Estimates, from a fitted model

Columns: ML-estimated Debye temperature [kelvin]; ML-estimated volume per atom [Å³/atom]; ML-estimated bulk modulus [GPa]; ML-estimated thermal conductivity [W/(m K)]
LaRu2C2, 360, 14.59, 160, 18
Cs5SnN3, 121, 31.0, 20, 0.9
PrYbTe, 174, 31.2, 49, 3.3
Cu2MgCd, 276, 15.43, 90, 160
Gd0.94Er0.06, 176, 32.9, 38, 6.4